Estimates for ideal, clean interfaces

a ThP (100)/Hf$_{3}$Te$_{2}$ (001) stack was studied in ML-estimated r2SCAN+rVV10, where its work of interfacial separation equals 0.72 J m-2.
Within ML-estimated r2SCAN+rVV10, a DyH$_{2}$ (111)/TaRu (101) stack is found to have a work of interfacial separation of 2.7 J m-2.
Within ML-estimated r2SCAN+rVV10, P-6m2 NbN(10-10) on F-43m NbFeSb(110) (remark: this method failed a lab check: work of separation) is found to have a work of interfacial separation of 2.12 J m-2.
a SrIn$_{2}$O$_{4}$ (100)/AgScSe$_{2}$ (10$\bar{1}$0) stack was studied in ML-estimated r2SCAN+rVV10, where its work of interfacial separation equals 1.11 J m-2.
Within ML-estimated r2SCAN+rVV10, a ZrMo$_{2}$ (111)/Fe (110) stack is found to have a work of interfacial separation of 5.18 J m-2.
a VB$_{2}$ (10$\bar{1}$1)/WS$_{2}$ (0001) stack was studied in ML-estimated r2SCAN+rVV10 (remark: this method failed a lab check: work of separation), where its work of interfacial separation equals 0.42 J m-2.
a ZrNi$_{3}$ (10$\bar{1}$0)/Cu$_{6}$Sn$_{5}$ (110) stack was studied in ML-estimated r2SCAN+rVV10, where its work of interfacial separation equals 3.32 J m-2.
Fm-3m NdS(100) on F-43m CdS(100) was studied in ML-estimated r2SCAN+rVV10 (remark: this method failed a lab check: work of separation), where its work of interfacial separation equals 1.23 J m-2.